| formula | symmetry | theory | remark | result |
|---|---|---|---|---|
| C9H7Br2NO2 | Cc | ML-HSE | - | predicted VBM–CBM gap 3.9 eV |
| amorphous Ho0.9Sn0.1O1.13N0.28 on GaN | - | ML-r²SCAN with hybrid band edges | a learned potential made the glass; this method failed a lab check; 4f levels left out | conduction band offset (insulator minus the semiconductor) 0.6 eV |